These calculated values have been blurred a little, so none is exact.

Approximate HSE06 | Au migration by the interstitial mechanism in YOF (R-3m, rhombohedral, charge +1) | barrier to migration along the (0 0 1) plane | about 1.5 eV
Turning to the ErSb/Si(100) interface (remark: this method failed its lab check; 4f levels left out), the approximate r2SCAN with HSE06 band edges p-SBH amounts to 0.98 eV.
Estimated metastable charge-state transition level (−2/−1) referenced to the VBM for the vacancy-F pair (V_Ge–F_O) in rutile GeO₂ (P4₂/mnm, #136) (remark: F_O–v_Ge can rearrange into a lower defect) (approximate HSE06): 2.1 eV.
The charge-state transition level (−1/0) referenced to the VBM obtained with approximate PBE0 for a Mg atom occupying a Hf lattice site (Mg_Hf) in HfZrO₄ (Pc, #7, ordered alloy phase) (remark: the host may rearrange around Mg_Hf(0)) is about 1.6 eV.
Approximate HSE06 predicts the charge-state transition level (−1/0) under the CBM for the Si-O pair (Si_Al–O_N) in AlN to be 0.55 eV.
With approximate r2SCAN, the free energy of grain boundary segregation for Y solute in hcp Co at 650 K is about -1.50 eV.
Method: approximate r2SCAN; property: free energy of grain boundary segregation; structure: Sn in hcp Co at 700 K; value: about -0.5 eV.
For P substituting for Si in atomic plane 2 of the interface between amorphous Ti₀.₅₀(Si,Ge)0.50 and Si₀.₅Ge₀.₅ (site 2, coordinated by 2 Ge and 2 Si, sample 3), the approximate r2SCAN (VASP, relaxed) electron barrier height shift is about -0.19 eV.
Entry for the H-F pair (Hᵢ–F_O) in monoclinic HfO₂: approximate HSE06 metastable charge-state transition level (−2/−1) referenced to the VBM = 5.4 eV.
[approximate r2SCAN] The upper bound to the energy barrier for 2D migration in the (2 0 1̄) plane for Mn interstitial migration in θ-Al₂O₃ (2+ charge state, unpaired electrons: 5) is 1.76 eV.
The entry for sample 2 of the contact of amorphous Ti₀.₅₀Ge₀.₅₀ on germanium with Ge replaced by As at plane 3, site 1 (4 Ge neighbours) records the approximate r2SCAN (VASP, unrelaxed, k points: 8) electron barrier height shift as -0.5 eV.
